Throughout this document, values are a machine-learned model's estimates of what the named functional would produce, not calculations or measurements. Some random noise has been added.

As for the carbon interstitial at the SiGe3 (001) face beneath a layer of Ta0.8Zr0.2O2.4 (remark: an idealized interface; a learned potential made the glass), the segregation energy (final minus initial energy as the dopant leaves the semiconductor interior for the best interface site) with ML-estimated r2SCAN comes out at about -3.19 eV.
Within the ML-estimated r2SCAN approximation, the interfacial dopant segregation energy for the bismuth-on-Si substitution sitting between the NiGe film and the Si (001) surface (remark: an idealized interface) takes the value about -1.13 eV.
Here the segregation energy per atom (most stable interface position minus a position inside the semiconductor) for Sr on SiGe (001) with substitutional tellurium on the Si site at the interface (remark: an idealized interface) is given by ML-estimated r2SCAN as -5.31 eV.
Question: For gallium on the Si sublattice where VGe2 meets Si (111) (remark: an idealized interface), what is the interfacial segregation energy in ML-estimated r2SCAN? Answer: -0.63 eV.
For reference, the ML-estimated r2SCAN interface segregation energy (lowest-energy interface site minus semiconductor bulk site) for an extra gold atom between lattice sites sitting between the Hf2La2O7 film and the Si (001) surface (remark: an idealized interface; a learned potential made the glass) is about -1.94 eV.
For an extra carbon atom between lattice sites at the NiP3/Si (110) interface (remark: an idealized interface), ML-estimated r2SCAN gives the solute segregation energy (energy with the dopant at its preferred interface site less that with it in the semiconductor) as -1.5 eV.
Modelling interstitial manganese at the Mo3Si/Ge (111) interface (remark: an idealized interface) with ML-estimated r2SCAN, one finds that the segregation energy per atom (most stable interface position minus a position inside the semiconductor) is about -3.75 eV.
The value we adopt for the ML-estimated r2SCAN segregation energy (minimum dopant energy over interface sites minus its energy within the semiconductor) of RuO2 on Si (001) with nitrogen at a site normally held by Si at the interface (remark: an idealized interface) is about -2.9 eV.
The ML-estimated r2SCAN prediction for the interfacial segregation energy of bismuth on a host lattice site at the plane of contact between BaGe and Si (001) (remark: an idealized interface) is -1.5 eV.
What does ML-estimated r2SCAN give for the energy of segregation (dopant at the optimal interface site minus dopant in the semiconductor) of an interface between Nb and SiGe (110) containing tin substituting for Si (remark: an idealized interface)? -0.2 eV.
In this work, the segregation energy (energy change on moving the dopant from inside the semiconductor to its most stable interface site) for arsenic at a site normally held by Si at the Si (110) face beneath a layer of Lu (remark: an idealized interface) at the ML-estimated r2SCAN level is -1.5 eV.
With the ML-estimated r2SCAN functional, the dopant segregation energy (positive if the dopant prefers the semiconductor interior to every interface site) for the CoSi2/Si (111) heterointerface hosting interstitial hafnium (remark: an idealized interface) works out to -1.8 eV.
